Output of a DFT surrogate for possibly hypothetical materials (not simulated directly).

We ran ML-DFT-r2SCAN on Sr$_3$Zr$_4$Sc$_2$AsRh$_2$ (Pm, no. 6) and found that its modulus of rigidity is 23.0 GPa. When ZnSiSbP (I2$_1$2$_1$2$_1$, no. 24) is calculated with ML-r2SCAN+rVV10, the modulus of rigidity is 44.1 GPa. When MoMnRuAl (F$\bar{4}$3m, no. 216) is calculated with ML-DFT-r2SCAN, the modulus of rigidity is 114 GPa. When GaCrWO6 (P42nm) is calculated with ML-r2SCAN+U+rVV10, the modulus of rigidity is 113 GPa. We ran ML-DFT-r2SCAN on CdZr(AlO$_3$)$_2$ (R$\bar{3}$, no. 148) and found that its modulus of rigidity is 75 GPa. We ran ML-r2SCAN+rVV10 on CuAsTeSe (Pnma, no. 62) and found that its modulus of rigidity is 19.2 GPa. When Cs2Ba2SbP (Cmm2) is calculated with ML-r2SCAN+rVV10, the modulus of rigidity is 6.8 GPa. We ran ML-r2SCAN+rVV10 on BaCuPF (P2, no. 3) and found that its modulus of rigidity is 31.0 GPa. When Hf$_4$V$_2$Zn$_3$Fe$_5$Os$_2$ (P4/mmm, no. 123) is calculated with ML-DFT-r2SCAN, the modulus of rigidity is 80 GPa. We ran ML-DFT-r2SCAN on In$_2$SnO$_6$ (P312, no. 149) and found that its modulus of rigidity is 60 GPa. When Pt$_2$O$_2$(SeO$_3$) (Cmc2$_1$, no. 36) is calculated with ML-r2SCAN+rVV10, the modulus of rigidity is 39.3 GPa. When Y$_2$Al$_3$Fe$_4$Co$_{12}$Pt$_9$ (F$\bar{4}$3m, no. 216) is calculated with ML-DFT-r2SCAN, the modulus of rigidity is 63 GPa. When Ca$_3$Sc$_{12}$Nb$_3$Zn (P4/mmm, no. 123) is calculated with ML-DFT-r2SCAN, the modulus of rigidity is 26.7 GPa. We ran ML-DFT-r2SCAN on CaMgPtIn (Amm2, no. 38) and found that its modulus of rigidity is 28.7 GPa. We ran ML-DFT-r2SCAN on Y$_2$PdN$_2$ (I4/mmm, no. 139) and found that its modulus of rigidity is 85 GPa. We ran ML-DFT-r2SCAN on ScHfIr$_2$BiTe (R3m, no. 160) and found that its modulus of rigidity is 64 GPa.